Estimates, from a fitted model

Columns: ML-estimated formation energy [eV/at.]; ML-estimated thermal conductivity λ [W/m·K]
YbFe intermetallic = -0.05 10.7
BNi2Pt = -0.24 32.1
ZrTa2 intermetallic = -0.05 16.3
Na2S4Se = -0.61 1.15
magnesium aluminum chloride (MgAl3Cl11) = -1.88 1.17
Cs2CdO2 = -1.34 1.03
TiGaRh2 intermetallic = -0.88 19.4
silver sulfide (AgS2) (Pnnm) = -0.08 10.6
Zr0.97Hf0.03O2 = -3.82 6.2
AgPb3 = 0.03 22.6
K3V4O10Cl3 = -2.29 1.69
LiAl2 intermetallic = -0.11 70
tungsten sulfide (WS4) = -0.43 5.4
Ir2HfIn intermetallic = -0.76 38.1
GeLaNi4 = -0.47 14.0
rhenium iodide (ReI4) = -0.12 1.00